1. NaRbSSe (#186): ML-r²SCAN electron effective mass me* along the c direction 0.228 m_e
2. FrO8Te2Y (#148): ML-r²SCAN electron effective mass me* along the c direction 0.74 m_e
3. Mg2O16SrV8 (#15): ML-r²SCAN electron effective mass me* along the c direction 9.1 m_e
4. CoO6TaW (#102): ML-r2SCAN+U electron effective mass me* along the c direction 4.6 m_e
5. MgTaSbO6 (P21212): ML-r²SCAN electron effective mass me* along the c direction 1.28 m_e
6. KAsF4 (Pmmn): ML-r²SCAN electron effective mass me* along the c direction 2.35 m_e
7. Ba3Cu2Mg2P4 (#164): ML-r2SCAN+rVV10 electron effective mass me* along the c direction 2.31 m_e
8. Ge2P6Sr5 (#4): ML-r²SCAN electron effective mass me* along the c direction 0.43 m_e
9. Ba2BiO3I (P4/nmm): ML-r2SCAN+rVV10 electron effective mass me* along the c direction 4.4 m_e
10. C3H9NO3S (P212121): ML-r2SCAN+rVV10 electron effective mass me* along the c direction 1.15 m_e
11. C4H16Cl6N2Ti (#58): ML-r2SCAN+rVV10 electron effective mass me* along the c direction 8.5 m_e
12. CsCuH4Rb2 (#70): ML-r²SCAN electron effective mass me* along the c direction 0.63 m_e
13. C18H20N2O6Zn2 (#11): ML-r2SCAN+rVV10 electron effective mass me* along the c direction 6.2 m_e
14. Li5O14Sr5 (#40): ML-r2SCAN+U electron effective mass me* along the c direction 6.8 m_e
15. AgRbTe3Th (#63): ML-r2SCAN+rVV10 electron effective mass me* along the c direction 1.83 m_e
16. Rb4Ca4Fe3RhF24 (P-1): ML-r²SCAN electron effective mass me* along the c direction 25.2 m_e
17. F7Tl3Zr (#63): ML-r²SCAN electron effective mass me* along the c direction 0.61 m_e
18. Ca3MgO4 (#123): ML-r²SCAN electron effective mass me* along the c direction 0.90 m_e
19. Sb4Sr3 (#43): ML-r2SCAN+rVV10 electron effective mass me* along the c direction 0.48 m_e
20. AsBMg2O6 (#63): ML-r²SCAN electron effective mass me* along the c direction 0.48 m_e
21. BNbO10Pb6 (#59): ML-r2SCAN+rVV10 electron effective mass me* along the c direction 0.64 m_e
22. CeK4S8Tb3 (#2): ML-r2SCAN+rVV10 electron effective mass me* along the c direction 0.88 m_e
23. Ag3Br11K4Rb3Tl (#11): ML-r2SCAN+rVV10 electron effective mass me* along the c direction 0.55 m_e
24. SrGeN2 (I-42d): ML-r²SCAN electron effective mass me* along the c direction 0.30 m_e